Estimated by a model fitted to DFT

Within estimated HSE06, the nearest-neighbour pair of the N_i defect and Be on the Si sublattice in α-quartz SiO2 is found to have a binding energy associated with Be_Si(0) + N_i(+1) → Be_Si–N_i(+1) of 3.91 eV.
Within ML-HSE06, the nearest-neighbour pair of one Hf atom in place of a host Ga atom and C at a site normally held by Ga in wurtzite GaN is found to have a complex binding energy with E_F at the valence band's top of -0.12 eV.
One Co atom in an interstitial position adjacent to the W_In substitutional defect in bixbyite In2O3 was studied in ML-estimated HSE06, where its binding energy (attraction positive) for W_In(+3) + Co_i(+1) → W_In–Co_i(+4) equals -1.27 eV.
An oxygen atom occupying a fluorine site next to tungsten at a calcium site in CaF2 [Fm-3m] was studied in ML-estimated HSE06 (remark: shallow levels aren't counted), where its position of the +3/+2 level above the VBM equals 1.12 eV.
A complex of Na on the Al sublattice and a single N atom replacing O at nearest-neighbour separation in θ-Al2O3 [C2/m] was studied in ML-predicted HSE06, where its complex binding energy for total charge 0 equals 2.32 eV.
Within ML-estimated HSE06, As on N's site next to Hf on Al's site in wurtzite AlN is found to have a complex binding energy, As_N(0) + Hf_Al(-1) → As_N–Hf_Al(-1) of 0.75 eV.
Tungsten on the zinc site beside substitutional gallium on the zinc sublattice in zinc-blende ZnS [F-43m] was studied in ML-estimated HSE06, where its binding energy (positive if they attract) (Ga_Zn(+1) + W_Zn(0) → Ga_Zn–W_Zn(+1)) equals 0.16 eV.
Within ML-estimated r2SCAN, vacancy-assisted H on Si sites (with V_Si) in the -2 charge state in 3C-SiC is found to have a long-range migration barrier of 3.73 eV.
Within ML-estimated HSE06, the nearest-neighbour pair of one Ti atom in place of a host Ge atom and Al substituting for Ge in rutile GeO2 [P42/mnm] is found to have a pair binding energy at total charge -1 of 0.03 eV.
Within ML-predicted HSE06, a nearest-neighbor pair of tungsten replacing a gallium atom and gallium on the arsenic site in ZB GaAs (remark: shallow levels aren't counted) is found to have an energy of the +1/0 transition below the conduction band bottom of 0.53 eV.
Within ML-estimated r2SCAN, migration of interstitial sulfur in HfSiO4 [I41/amd] (zircon-type, charge 0) is found to have a rate-limiting migration barrier of 0.61 eV.
The Zn_W substitutional defect directly beside an interstitial Mn atom in bulk 2H-WSe2 was studied in ML-estimated HSE06, where its binding energy with pair and constituents neutral equals 4.02 eV.